Estimates, from a fitted model

ML-estimated Debye characteristic temperature [K]
CaMn(BiO₃)₂ 329
TmOs2 272
strontium aluminum gallium germanide (SrAl₀.₂₅Ga₀.₇₅Ge) 273
CoGa2(Sb2O7)2 (P-1) 520
MgBeZnAs2 361
CaCu₄Au intermetallic 286
B0.1C0.9Cu 372
SrZnCu4 279
Ho2Pd2In 218
ZrFe₀.₂₅Co₁.₇₅ intermetallic 372
gallium germanide (GaGe) 291
ZnInPO 330
cubic Ni₀.₃Pd₀.₇ intermetallic (Fm3̄m) 316
Mn₄₁Mo₈ intermetallic 419
NdPd2Mo2 234
Ti₆AlSiN₄ 721
LaGa₃Ni intermetallic 304
niobium tungsten selenide (Nb₀.₈₄W₀.₁₆Se₂) 233
LiAsPt 221
IrSiRh 323
VTeO 228
zinc cobalt oxide (Zn₀.₉₂Co₀.₀₈O) 421
KZnBi intermetallic 171
monoclinic Ho₇Bi₃ intermetallic (P2₁/m) 187
CaFe₂As₁.₉₄P₀.₀₆ 253
rhodium selenide (Rh₇Se₃) 304
potassium magnesium phosphide (K₄MgP₂) 228
tetragonal Mg₂AlGa₄ intermetallic (I4/mmm) 303
Ba₃W₂ intermetallic 118
Al4GaTe5 191
cubic W₃Sn intermetallic (Pm3̄n) 350
Cs₃CeMn₃AgS₇ 206